Values estimated by a neural network for real and hypothetical materials (not simulated directly):

- GaSb/In0.4375Al0.1875Ga0.375As0.375P0.625 on InSb(110): ML-HSE06 + spin-orbit coupling (remark: this method failed a lab check) conduction band offset of the second layer with respect to the first layer -0.51 eV
- In0.3125Al0.6875As0.5P0.5/In0.3125Ga0.6875P on GaAs(001): ML-HSE06 + spin-orbit coupling (remark: this method failed a lab check) conduction band offset of the second layer with respect to the first layer 0.10 eV
- GaₓAl₁₋ₓAs (x = 0.75)/InAs₁₋ₓPₓ (x = 0.5) on a (001) InP substrate: ML-HSE06 + spin-orbit coupling (remark: this method failed a lab check) conduction band offset of the second layer with respect to the first layer -0.36 eV
- AlₓGa₁₋ₓSb (x = 0.625)/InₓAl₁₋ₓAs (x = 0.375) on a (110) In₀.₂₅Al₀.₇₅As substrate: ML-HSE06 + spin-orbit coupling (remark: this method failed a lab check) conduction band offset of the second layer with respect to the first layer 0.20 eV
- GaAs/In₀.₈₇₅Ga₀.₁₂₅As₀.₀₆₂₅P₀.₉₃₇₅ on a (001) Al₀.₀₆₂₅Ga₀.₉₃₇₅As substrate: ML-HSE06 + spin-orbit coupling (remark: this method failed a lab check) conduction band offset of the second layer with respect to the first layer -0.14 eV
- InP/Al₀.₈₇₅Ga₀.₁₂₅As₀.₂₅Sb₀.₇₅ on a (001) InP substrate: ML-HSE06 + spin-orbit coupling (remark: this method failed a lab check) conduction band offset of the second layer with respect to the first layer 0.63 eV
- GaN/CdₓZn₁₋ₓO (x = 0.0625) on a (0001) GaN substrate: ML-HSE06 + spin-orbit coupling (remark: this method failed a lab check) conduction band offset of the second layer with respect to the first layer -0.55 eV
- InₓGa₁₋ₓAs (x = 0.0625)/InₓAl₁₋ₓP (x = 0.125) on a (001) InP substrate: ML-HSE06 + spin-orbit coupling (remark: this method failed a lab check) conduction band offset of the second layer with respect to the first layer 0.21 eV
- AlAs0.4375Sb0.5625/In0.0625Al0.9375P0.0625Sb0.9375 on GaSb(001): ML-HSE06 + spin-orbit coupling (remark: this method failed a lab check) conduction band offset of the second layer with respect to the first layer 0.29 eV
- InₓGa₁₋ₓP (x = 0.125)/AlAs₁₋ₓPₓ (x = 0.3125) on a (001) GaAs substrate: ML-HSE06 + spin-orbit coupling (remark: this method failed a lab check) conduction band offset of the second layer with respect to the first layer -0.18 eV
- Si₁₋ₓGeₓ (x = 0.375)/Si₁₋ₓGeₓ (x = 0.71875) on a (110) Si substrate: ML-HSE06 + spin-orbit coupling (remark: this method failed a lab check) conduction band offset of the second layer with respect to the first layer 0.04 eV
- ZnO/Al0.9375Ga0.0625N on GaN(0001): ML-HSE06 + spin-orbit coupling (remark: this method failed a lab check) conduction band offset of the second layer with respect to the first layer 1.60 eV
- AlAs0.6875P0.3125/In0.125Al0.1875Ga0.6875As on GaAs(001): ML-HSE06 + spin-orbit coupling (remark: this method failed a lab check) conduction band offset of the second layer with respect to the first layer 0.08 eV
- Si/Si on Ge(001): ML-HSE06 + spin-orbit coupling (remark: this method failed a lab check) conduction band offset of the second layer with respect to the first layer 0.01 eV
- InₓGa₁₋ₓAs (x = 0.5)/Si₀.₂₅Ge₀.₆₂₅Sn₀.₁₂₅ on a (001) Ge substrate: ML-HSE06 + spin-orbit coupling (remark: this method failed a lab check) conduction band offset of the second layer with respect to the first layer 0.39 eV
- In₀.₇₅Al₀.₁₈₇₅Ga₀.₀₆₂₅Sb/InSb on a (110) InSb substrate: ML-HSE06 + spin-orbit coupling (remark: this method failed a lab check) conduction band offset of the second layer with respect to the first layer -0.09 eV